Estimates, from a fitted model

Columns: ML-estimated room-temperature resistivity [microhm-centimetres]; ML-estimated Debye temperature [K]; ML-estimated Hill shear modulus [GPa]; ML-estimated modulus of compression [GPa]
MgCu3O | 21.2, 356, 48.6, 114
NdB4.8Be1.2 | 23.8, 796, 141, 172
TbRu3N | 55, 390, 111, 226
Na1.37Al0.98Si0.63Ga0.014 | 214, 353, 17.6, 33.3
NbSiV | 65, 518, 117, 197
NdB6C12 | 25.9, 666, 89, 136
La2Cu5Pt5 | 26.3, 260, 47.0, 138
PrLi2B2C | 65, 532, 65, 94
cubic Ir0.864Rh0.216Ge (P213) | 166, 267, 70, 190
Pd2Cr2C3 | 160, 410, 71, 193
LuFe3B2 | 97, 458, 96, 184
CdPtGe | 45.2, 211, 31.0, 127
BaPbRh2 | 60, 174, 25.6, 64
HfGa6Co6 | 37.8, 413, 85, 170
Pr2Cu4In5 | 34.5, 258, 36.6, 76
Ti0.95W0.05 | 65, 361, 44.5, 109